Every entry in this file is a machine-learned estimate of what the listed functional would return, not a calculated or measured result. Some random noise has been added.

The short answer is that the ML-estimated r2SCAN relaxed separation work (lower of the values for leaving the impurity on the film or on the substrate) for the Sn(100)/Li2O(111) (antifluorite type) interface with 3.4e14 atoms/cm² of B (remark: not checked against measurements) is 0.44 J/m2.
For Mo2N(100) (anti-anatase type) coated with Sn(100), with Cl at 1/3 monolayer coverage at the boundary (remark: this method has passed no lab check, and failed one on pairs that react), we find the ML-estimated r2SCAN+rVV10 relaxed film-substrate work of separation to be about 1.1 J/m2.
For a system consisting of the LuSi/SiGe(001) heterointerface hosting interstitial Pd (remark: an idealized interface), the ML-estimated r2SCAN minimum segregation energy (interface minus semiconductor interior, at the most favourable site) is -1.1 eV.
Density functional theory with ML-estimated r2SCAN puts the segregation energy per atom (most stable interface position minus a position inside the semiconductor) for B at an interstitial site at the plane of contact between amorphous Y0.8Al0.2O1.5 and Si(001) (remark: an idealized interface; a learned potential made the glass) at -2.4 eV.
In this work, the separation energy per unit area (after relaxation, impurity kept on the side that minimizes the energy) for W(110) on Nb2O5(111) (B-type pentoxide type) with 10.9 atoms/nm² of B trapped beneath the film (remark: this method failed a lab check: a work of adhesion's change between two substrates) at the ML-estimated r2SCAN+rVV10 level is 1.4 J/m2.
Our ML-estimated r2SCAN+rVV10 estimate of the relaxed adhesion energy (work per area to split the interface, minimized over which surface keeps the impurity) for the Rh(001)/Ga2O3(100) (β-gallia structure) interface after the addition of N at a dose of 8.5e14 cm^-2 (remark: this method failed a lab check: a work of adhesion's change between two substrates) is about 0.6 J/m2.
For W(110) deposited over 0.42 ML of Mg on TaN-terminated TaN(10-11) (tungsten carbide structure) (remark: not checked against measurements), ML-estimated r2SCAN gives the impurity-modified work of separation as about 2.1 J/m2.
ML-estimated r2SCAN puts the minimum segregation energy (interface minus semiconductor interior, at the most favourable site) for one Pt atom in an interstitial position at the interface that Ge(111) forms with Cr (remark: an idealized interface) at about -1.55 eV.
Within the ML-estimated HSE06 approximation, the incremental binding energy (separate cluster and interstitial minus the combined complex, all neutral) for a vacant site bordered by three In in substitutional positions in diamond-cubic Ge (Fd-3m) with interstitial Fe attached takes the value 1.6 eV.
The value we adopt for the ML-estimated HSE06 association energy for neutral defects (> 0 is attractive) of Te on Ge's site next to interstitial Ru in diamond-cubic Ge (Fd-3m) is 1.31 eV.
